formula & space group & case & functional & remark & transition level above valence band (+1/0) [eV] \\
\hline
Bi₄Te₃O₃ & R3m & vacancy on the tellurium sublattice & ML-hybrid DFT (HSE06) & further charges may be stable & 0.7 \\
HgCdTe2 & P-4m2 & Dy on Hg's site & ML-DD-RSH-CAM & further charges may be stable; 4f levels left out & 0.9 \\
P₂TeS₆ & R3 & nitrogen-for-sulfur substitution & ML-r2SCAN+rVV10 with HSE06 band edges & further charges may be stable & 0.1 \\
double perovskite Ba₂ErSbO₆ & - & bismuth-for-oxygen substitution & ML-DD-RSH-CAM & further charges may be stable; 4f levels left out & 3.7 \\
SrB2S4 & Cc & F on S's site & ML-hybrid DFT (HSE06) & further charges may be stable & 2.7 \\
cubic KY₃F₁₀ & - & zirconium-for-yttrium substitution & ML-r2SCAN with HSE06 band edges & further charges may be stable & 7.3 \\
Cd₅OS₄ & I-4m2 & fluorine-for-oxygen substitution & ML-r2SCAN with HSE06 band edges & further charges may be stable & 1.7 \\
AgSi₂P₃ & Cc & vacancy on the phosphorus sublattice & ML-r2SCAN with HSE06 band edges & further charges may be stable & 0.3 \\
SrS₃ & P-42₁m & hydrogen interstitial & ML-r2SCAN with HSE06 band edges & further charges may be stable & 1.0 \\
AcNbO4 & P2/c & O vacancy & ML-r2SCAN with HSE06 band edges & further charges may be stable & 3.8 \\
ordered Ge₀.₄₃₇₅Si₀.₅₆₂₅ & Pm & aluminum-for-germanium substitution & ML-hybrid DFT (HSE06) & further charges may be stable & 0.0 \\
K3AlAs2 & P-1 & Si on Al's site & ML-hybrid DFT (HSE06) & further charges may be stable & 1.1 \\
MgP₂O₆ & C2/c & chromium-for-magnesium substitution & ML-hybrid DFT (HSE06) & further charges may be stable & 3.4 \\
LiSbS₂ & P-1 & vacancy on the antimony sublattice & ML-r2SCAN with HSE06 band edges & further charges may be stable & 0.6 \\
Mg2NbN3 & C2/c & Pr on Mg's site & ML-hybrid DFT (HSE06) & further charges may be stable; 4f levels left out & 2.2 \\
keutschite (AgCu₂AsS₄) & - & strontium-for-silver substitution & ML-r2SCAN with HSE06 band edges & further charges may be stable & 1.1 \\